# Machine-learning estimates

1. La<sub>2</sub>BN<sub>3</sub> [Pmmn], (101) face: ML-r2SCAN meta-GGA ionization energy 3.0 eV